Task: estimate the ML-DFT (r2SCAN) result for monoclinic GaFeO3 [C2/m] (at 300 kelvin).
Answer: lattice thermal conductivity without isotope scattering 19 W/m-K

Q: What does ML-r²SCAN+rVV10 give for triclinic Cs2Ti3In2Se2S4 [P1] (at 300 kelvin)?
A: The lattice thermal conductivity without isotope scattering is 0.8 W/m-K.

Q: What does ML-r²SCAN+rVV10 give for monoclinic Sb2Ir2PdPtS4 [C2/c]?
A: The directionally averaged lattice thermal conductivity κl at 300 K for a monoisotopic composition (Peierls–Boltzmann equation, r2SCAN) is 14 W/m-K.

Task: estimate the ML-DFT (r2SCAN) result for GeSi2As [P-3m1] (at 300 K).
Answer: lattice thermal conductivity without isotope scattering 42 W/m-K

Q: What does ML-DFT (r2SCAN) give for cubic LiScPb [F-43m] (at 300 kelvin)?
A: The lattice thermal conductivity without isotope scattering is 10 W/m-K.

Q: What does ML-r²SCAN+U give for K2RhO3 [Immm] (at 300 K)?
A: The lattice thermal conductivity without isotope scattering is 4 W/m-K.

Q: What does ML-DFT (r2SCAN) give for triclinic Mg2SiGeN4 [P1] (temperature: 300)?
A: The directionally averaged lattice thermal conductivity κl at 300 K for a monoisotopic composition (Peierls–Boltzmann equation, r2SCAN) is 57 W/m-K.

Task: estimate the ML-r²SCAN+rVV10 result for monoclinic SbSBr [C2/m] (temperature: 300).
Answer: directionally averaged lattice thermal conductivity κl at 300 K for a monoisotopic composition (Peierls–Boltzmann equation, r2SCAN) 1.5 W/m-K

Q: What does ML-DFT (r2SCAN) give for orthorhombic Na2NiS2 [Cmc21] (at 300 kelvin)?
A: The lattice thermal conductivity without isotope scattering is 3.1 W/m-K.

Q: What does ML-DFT (r2SCAN) give for orthorhombic Zn2PN3 [Cmc21]?
A: The directionally averaged lattice thermal conductivity κl at 300 K for a monoisotopic composition (Peierls–Boltzmann equation, r2SCAN) is 31 W/m-K.

Task: estimate the ML-r²SCAN+rVV10 result for orthorhombic SnSbSe [I222].
Answer: directionally averaged lattice thermal conductivity κl at 300 K for a monoisotopic composition (Peierls–Boltzmann equation, r2SCAN) 1.4 W/m-K

Task: estimate the ML-DFT (r2SCAN) result for cubic NaLuFeH6 [F-43m] (temperature: 300).
Answer: directionally averaged lattice thermal conductivity κl at 300 K for a monoisotopic composition (Peierls–Boltzmann equation, r2SCAN) 9 W/m-K

Task: estimate the ML-DFT (r2SCAN) result for cubic BaPdSe [P213] (temperature: 300).
Answer: directionally averaged lattice thermal conductivity κl at 300 K for a monoisotopic composition (Peierls–Boltzmann equation, r2SCAN) 1.1 W/m-K

Task: estimate the ML-DFT (r2SCAN) result for triclinic Y5Ga15Sb8N12 [P-1].
Answer: directionally averaged lattice thermal conductivity κl at 300 K for a monoisotopic composition (Peierls–Boltzmann equation, r2SCAN) 5 W/m-K

Q: What does ML-DFT (r2SCAN) give for rhombohedral Al2(SeO4)3 [R-3] (at 300 kelvin)?
A: The lattice thermal conductivity without isotope scattering is 2.3 W/m-K.

Q: What does ML-DFT (r2SCAN) give for monoclinic La3ONSe2 [C2/m] (at 300 kelvin)?
A: The lattice thermal conductivity without isotope scattering is 3.0 W/m-K.

Task: estimate the ML-DFT (r2SCAN) result for orthorhombic YGaSe3 [Pnma] (at 300 kelvin).
Answer: lattice thermal conductivity without isotope scattering 1.9 W/m-K

Q: What does ML-DFT (r2SCAN) give for tetragonal KAcONH [P43212] (at 300 kelvin)?
A: The lattice thermal conductivity without isotope scattering is 2.5 W/m-K.

Task: estimate the ML-r²SCAN+rVV10 result for ScIn2P2N [R3m] (at 300 K).
Answer: lattice thermal conductivity without isotope scattering 13 W/m-K

Q: What does ML-DFT (r2SCAN) give for orthorhombic AcScO3 [Pnma]?
A: The directionally averaged lattice thermal conductivity κl at 300 K for a monoisotopic composition (Peierls–Boltzmann equation, r2SCAN) is 5 W/m-K.

Task: estimate the ML-DFT (r2SCAN) result for monoclinic Li2BeMnS4 [P21].
Answer: directionally averaged lattice thermal conductivity κl at 300 K for a monoisotopic composition (Peierls–Boltzmann equation, r2SCAN) 7 W/m-K

Task: estimate the ML-DFT (r2SCAN) result for monoclinic Y7Sc2As7CO29 [P21] (at 300 kelvin).
Answer: lattice thermal conductivity without isotope scattering 1.7 W/m-K

Task: estimate the ML-DFT (r2SCAN) result for tetragonal SrTe2 [I4/mcm] (at 300 kelvin).
Answer: lattice thermal conductivity without isotope scattering 1.9 W/m-K

Task: estimate the ML-DFT (r2SCAN) result for monoclinic Rb2Mg2TeO6 [C2/m] (at 300 kelvin).
Answer: lattice thermal conductivity without isotope scattering 6 W/m-K

Task: estimate the ML-r²SCAN+rVV10 result for Al2SbAs [I-42d] (at 300 K).
Answer: lattice thermal conductivity without isotope scattering 43 W/m-K

Task: estimate the ML-DFT (r2SCAN) result for triclinic FeGe4P4 [P1] (at 300 kelvin).
Answer: lattice thermal conductivity without isotope scattering 31 W/m-K

Task: estimate the ML-DFT (r2SCAN) result for monoclinic CsPdGaO4 [C2/m] (at 300 kelvin).
Answer: lattice thermal conductivity without isotope scattering 7 W/m-K

Q: What does ML-DFT (r2SCAN) give for tetragonal BaCd2Sb2 [I41/amd] (temperature: 300)?
A: The directionally averaged lattice thermal conductivity κl at 300 K for a monoisotopic composition (Peierls–Boltzmann equation, r2SCAN) is 0.9 W/m-K.

Q: What does ML-DFT (r2SCAN) give for YIn4SbO10 [P21/c] (at 300 K)?
A: The lattice thermal conductivity without isotope scattering is 2.8 W/m-K.

Task: estimate the ML-r²SCAN+rVV10 result for tetragonal AgSr2InSe4 [I-42m] (at 300 kelvin).
Answer: lattice thermal conductivity without isotope scattering 0.6 W/m-K

Task: estimate the ML-DFT (r2SCAN) result for orthorhombic MgCoIrS4 [Imma] (temperature: 300).
Answer: directionally averaged lattice thermal conductivity κl at 300 K for a monoisotopic composition (Peierls–Boltzmann equation, r2SCAN) 22 W/m-K

Task: estimate the ML-DFT (r2SCAN) result for orthorhombic CaNi3O4 [Cmmm].
Answer: directionally averaged lattice thermal conductivity κl at 300 K for a monoisotopic composition (Peierls–Boltzmann equation, r2SCAN) 15 W/m-K